Estimates, from a fitted model

For each compound: ML-estimated polycrystalline shear modulus [GPa]; ML-estimated bulk modulus [GPa]; ML-estimated thermal conductivity [W/(cm K)]
Gd0.95Ti0.05Cl3: 15.8 37 0.013
Ni2SnO4 (space group Pnma): 76 190 0.09
Mg2Y8Si7: 60 78 0.09
LuBr3: 9.2 18 0.015
Ge3SnSe4: 16.4 35 0.008
CoCuCr: 80 160 0.27
Fe4Eu2Te9: 18.2 35 0.016
ZnSnSe3: 15.5 32 0.016
SiCd2: 33.3 63 0.074
N0.2678O0.0112Ta0.732Co1.989: 101 260 0.064
Cs8Ge44: 28.0 51 0.056
Sm2CaBi2O7 (space group I4/mmm): 42.7 90 0.011
Cd6Ce2Ge3O15: 40.0 120 0.025
Ba0.42Ni4Sb10.61Sn1.39: 43.1 80 0.13
Cu2SmSi2: 73 110 0.49
GaCeO3: 79 180 0.044